Estimates for ideal, clean interfaces

I4/mmm MoSi2(101) on I4/mmm In(101) by ML-r2SCAN+rVV10 → work of interfacial separation 1.7 J m⁻²
spinel silver molybdate (111) covered by trigonal zirconium diselenide (0001) by ML-r2SCAN+rVV10 → work of interfacial separation 0.5 J m⁻²
Pm-3m ScRh3(110) on P21/m PbTi3O7(100) by ML-r2SCAN+rVV10 (remark: this method failed a lab check: work of separation) → work of interfacial separation 2.1 J m⁻²
orthorhombic Ir2Si(100) covered by tetragonal Hf3Si2(111) by ML-r2SCAN+rVV10 → work of interfacial separation 5.1 J m⁻²
cubic lead sulfide (111) covered by tetragonal tantalum dioxide (100) by ML-r2SCAN+rVV10 (remark: this method failed a lab check: work of separation) → work of interfacial separation 0.4 J m⁻²
NaCl-type terbium arsenide (100) covered by tetragonal molybdenum dioxide (100) by ML-r2SCAN+rVV10 → work of interfacial separation 1.1 J m⁻²
trigonal barium antimonate (10-12) covered by antifluorite diiridium phosphide (100) by ML-r2SCAN+rVV10 (remark: this method failed a lab check: work of separation) → work of interfacial separation 1.7 J m⁻²
cubic scandium trialuminide (100) covered by CdI2-type palladium ditelluride (0001) by ML-r2SCAN+rVV10 → work of interfacial separation 1.5 J m⁻²
high-temperature barium germanate (001) covered by trigonal BaMg2Sb2(0001) by ML-r2SCAN+rVV10 → work of interfacial separation 0.8 J m⁻²
hexagonal cadmium selenide (11-20) covered by cubic iridium(111) by ML-r2SCAN+rVV10 (remark: this method failed a lab check: work of separation) → work of interfacial separation 1.5 J m⁻²
cubic Laves phase HfMo2(100) covered by fluorite-type dysprosium dihydride (110) by ML-r2SCAN+rVV10 → work of interfacial separation 2.9 J m⁻²
rhombohedral boron subarsenide (10-11) covered by tetragonal CdZnTe2(100) [zincblende (110)] by ML-r2SCAN+rVV10 → work of interfacial separation 1.4 J m⁻²